These calculated values have been blurred a little, so none is exact.

Estimated conduction band discontinuity ΔE$_c$ (positive if higher in the second layer) for In0.25Ga0.75As0.8125P0.1875/In0.1875Ga0.8125As on GaAs(110) (approximate HSE06 + spin-orbit coupling): about -0.1 eV.
With approximate r2SCAN+rVV10 with HSE06 band edges, the conduction band discontinuity ΔE$_c$ (positive if higher in the top layer) for monolayer CF stacked on monolayer In2Se3-oct is 1.59 eV.
The short answer is that the approximate HSE06 + spin-orbit coupling conduction band discontinuity ΔE$_c$ (positive if higher in the second layer) for the Zn$_{0.0625}$Mg$_{0.9375}$S–Zn$_{0.875}$Cd$_{0.125}$S$_{0.3125}$Se$_{0.6875}$ heterointerface (substrate: ZnSe(001)) is -0.6 eV.
The approximate r2SCAN meta-GGA activation energy for diffusion (E$_a$) for migration of the Ge$_{Ir}$–V$_{Ir}$ pair in Ir (iridium) is 3.2 eV.
For oxygen substituted for arsenic at the interface of In$_{0.25}$Ga$_{0.75}$As grown on GaAs(001) (sheet concentration of 0.78×10¹⁴ atoms/cm²), the segregation energy from bulk In$_{0.25}$Ga$_{0.75}$As expected from approximate r2SCAN meta-GGA is about 0.0 eV.
For Sn_Si at the a-Ni$_{0.50}$Si$_{0.50}$/Si contact (plane 3, site 3, 4 Si neighbours, sample 4), the E$_{seg}$ (bulk → site) at the approximate r2SCAN (VASP, relaxed) level of theory is about -0.12 eV.
The value we adopt for the approximate HSE06 hybrid DFT ΔE (substituting for Ga in In$_{0.5}$Ga$_{0.5}$As atomic layer 2, relative to the main interface site) of Ga- or In-site Mn at the In$_{0.5}$Ga$_{0.5}$As-on-InP(001) interface (sheet concentration of 1.43×10¹⁴ atoms/cm²) is 0.02 eV.
Note on a silicon-on-nitrogen antisite defect complexed with the hydrogen interstitial (Si$_{N}$–H$_{i}$) in β-trisilicon tetranitride (P6$_3$/m): metastable (1+/0) donor level above the valence band with approximate r2SCAN meta-GGA is 0.41 eV.
The table lists the approximate r2SCAN meta-GGA migration barrier within the (0 0 1) plane for migration of the chlorine interstitial in hexagonal boron nitride (+1 charge state) (remark: The lowest form's or the saddle's largest moves, in the smaller cell and then in HSE06, add up to over 0.8 Å, so HSE06's value is less sure) as about 0.14 eV.
System: S on N's site next to a vacancy of N in BN (F-43m) (remark: S_N–v_N(-2) can rearrange into a lower defect; S_N–v_N(-2) has rearranged away from the named sites; S_N–v_N can rearrange into a lower defect); functional: approximate HSE06 hybrid DFT; metastable (1−/2−) double acceptor level below the conduction band: 1.6 eV.
The approximate r2SCAN (Ansatz, on a learned potential's structure, mesh ang: 32) data give the segregation energy per point defect for a Σ3(112) grain boundary in W with F in hole 1 and Si in hole 3 and P for its tight atom, in a 3-fold cell as about 0.51 eV.
